A machine-learned model estimated all of the following values to approximate the stated functional; they are not calculations or measurements. Some random noise has been added.

We report the estimated HSE06 defect binding energy (pair and separate parts all uncharged, positive means bound) for the 1NN complex of Nb at an interstitial site with interstitial Cl in zinc-blende ZnTe as 2.69 eV.
For reference, the estimated HSE06 binding energy (energy released when two neutral defects form a neutral pair) for Mg substituting for Ga as a nearest neighbour of an interstitial Al atom in zinc-blende GaSb is about 1.64 eV.
The estimated HSE06 number for the defect-defect binding energy of Ta at a site normally held by Ge and an interstitial O atom side by side in GeO2 (P3121) (remark: all defects neutral) is about 3.4 eV.
For reference, the estimated HSE06 binding energy (cost of moving the two defects far apart, all species neutral) for substitutional Na on the B site in the first coordination shell of the Sc_i defect in BAs (F-43m) is about 3.48 eV.
The estimated HSE06 neutral binding energy (referenced to the two isolated neutral defects, positive if pairing is favoured) for 3C-SiC with a single Li atom replacing Si sitting right next to the Fe interstitial is 4.4 eV.
Result for a complex of O at a site normally held by Te and Ti occupying one Cd site at nearest-neighbour separation in zinc-blende CdTe, estimated HSE06 level, neutral-state binding energy: 1.5 eV.
In the case of an extra C atom between lattice sites paired with a single C atom replacing Sb at nearest-neighbour distance in zinc-blende GaSb, the neutral binding energy (referenced to the two isolated neutral defects, positive if pairing is favoured) from estimated HSE06 is 2.69 eV.
Modelling Mg substituting for W and Be substituting for W in adjacent positions in the monolayer WSe2 lattice with estimated HSE06, one finds that the pair binding energy (energy of the isolated neutral defects minus that of the neutral pair) is 1.13 eV.
Estimated HSE06 pair stabilization energy (energy saved by combining two neutral defects into a neutral complex) for the 1NN complex of a single Li interstitial with La at a site normally held by Hf in HfO2 (Pca21): 5.6 eV.
For the nearest-neighbour pair of a single Al interstitial and a single O atom replacing N in BN (F-43m), the estimated HSE06 complex binding energy (sum of the two neutral formation energies minus that of the neutral pair) is about 2.3 eV.
If estimated HSE06 is used for substitutional Cd on the Sr site adjacent to interstitial Mn in SrTiO3 (I4/mcm) (remark: all defects neutral), the resulting defect-pair binding energy is 2.12 eV.
At the estimated HSE06 level, the pair stabilization energy (energy saved by combining two neutral defects into a neutral complex) for the nearest-neighbour pair of Na at an interstitial site and Br at a site normally held by O in bixbyite Sc2O3 is about -0.51 eV.
Result for a pair of adjacent defects in anatase TiO2 comprising the In_Ti substitutional defect and a single Ge atom replacing Ti, estimated HSE06 level, binding energy (neutral pair relative to its separate neutral parts, positive if bound): 0.9 eV.
